compound, space group, case, functional, remark, result
OSbAsS4, P21/m, -, ML-HSE06 hybrid DFT, -, predicted band gap 1.97 eV
W(110) [Im-3m] contact on Bi2GeTe4(0001) [R-3m], -, -, ML-r²SCAN+rVV10 with HSE06 band edges, this method failed a lab check, electron barrier -0.34 eV
amorphous Ni63N18Si10W9, -, -, ML-r2SCAN meta-GGA, a learned potential made the glass, density 8.97 g/cm³
P-43m Cu3TaTe4(100) on F-43m InAs(110), -, -, ML-r²SCAN+rVV10 with HSE06 band edges, -, valence offset (film less substrate) 0.02 eV
64.9SiO2–30.4MgO–4.7Ta2O5 glass (mol%), -, -, an ML model of a learned potential, -, density 2.98 g/cm³
Ce6Tl6Sn2AsO18, P21, -, ML-r2SCAN meta-GGA, -, mean electron mass 24.6 electron masses
Co2IrGa, P4/mmm, -, ML-r2SCAN meta-GGA, -, energy of formation -0.12 eV per atom
TiHfC2, R-3m, (10-14) surface, ML-r2SCAN meta-GGA, -, adsorption energy of F by r2SCAN -0.71 eV
Ta2IrAu2, I4/mmm, (001) facet, an ML model of the study of adsorption in HSE06+D4 (starting from r²SCAN's structures), -, adsorption energy of CH3 by HSE06+D4 0.67 eV
Sb(01-12)–1L WSSe (S side down) interface, -, -, ML-r²SCAN+rVV10, -, unrelaxed work of separation 0.35 J/m²
stack with a mixed oxide of lanthanum (50%) and ytterbium (50%) between amorphous SiO2 and amorphous HfO2, -, -, ML-r2SCAN meta-GGA, a learned potential made the glass; this method failed a lab check; the HfO2 is largely crystalline, threshold shift -0.468 V
Zn2AuSbO6, R3c, -, ML-HSE06 hybrid DFT, -, predicted band gap 2.56 eV
scandium phosphide, F-43m, (110) facet, ML-r²SCAN+rVV10, -, ionization potential 5.25 eV
Si16Se73S11 glass, -, -, ML-r2SCAN meta-GGA, a learned potential made the glass, static dielectric constant 6.50
zirconium monohydride, P42/mmc, (116) facet, ML-r2SCAN meta-GGA, -, work function 3.51 eV
NaW(O2)F5, Fmm2, (010) surface, ML-r²SCAN+U+rVV10, -, ionization potential 7.90 eV
LuIr2(111) [Fd-3m] contact on TiPtGe(110) [F-43m], -, -, ML-r²SCAN+rVV10 with HSE06 band edges, this method failed a lab check, electron barrier 1.03 eV
CoAl contact to InAlAs2(001), -, -, ML-r2SCAN meta-GGA, -, interface energy 1.39 J/m²
interface between a-MgTiO3 and Ge, -, -, ML-r²SCAN with hybrid band edges, a learned potential made the glass; this method failed a lab check, electron barrier 1.81 eV
Tl3MnO4, P63, vacant O site (VO), ML-DD-RSH-CAM, further charges may be stable, transition level above valence band (+1/0) 1.77 eV
CuAlTe2(110) [I-42d] covered by Rb2O(110) [Fm-3m], -, -, ML-r²SCAN+rVV10 with HSE06 band edges, -, valence offset (film less substrate) -0.39 eV
LaTa2Ru2Ga2, R-3m, -, ML-r2SCAN meta-GGA, -, plasma frequency 3.25 eV
21.2Bi2O3–41.2TeO2–37.6PbO glass (mol%), -, -, ML-r2SCAN meta-GGA, a learned potential made the glass, static dielectric constant 22.3
SrCaNBr, R3m, (11-20) facet, ML-RPBE, -, adsorption energy of H by RPBE -0.34 eV
Sn(100) on a baddeleyite-type ZrO2(001) substrate, -, -, ML-r²SCAN+rVV10 with HSE06 band edges, -, electron barrier 1.15 eV
Ni2HfO4, Cmmm, -, ML-r2SCAN meta-GGA, -, energy of formation -2.14 eV per atom
"Ga0.3125Al0.6875As/Ge0.1875Si0.8125 interface, strained to Si0.25Ge0.75 (001)", -, -, ML-HSE06 with spin–orbit coupling, this method failed a lab check, hole barrier from the first layer into the second -0.33 eV
Ge5Rh4O16, P2/m, -, ML-r2SCAN meta-GGA, -, electronic permittivity by r2SCAN 6.01
Rb2Mn8Nb3Ru, Immm, -, ML-r2SCAN meta-GGA, -, predicted band gap 0.00 eV
TlAl31N32, P-43m, vacant Tl site (VTl), ML-HSE06 hybrid DFT, further charges may be stable, transition level above valence band (+1/0) 1.49 eV
Ta2GaC(0001) [P63/mmc] contact on ZnWO4(010) [P2/c], -, -, ML-r²SCAN+rVV10 with HSE06 band edges, this method failed a lab check, electron barrier 0.28 eV
SrLaAuSeS2, Cmcm, vacant Au site (VAu), ML-HSE06 hybrid DFT, further charges may be stable, transition level above valence band (0/-1) 0.11 eV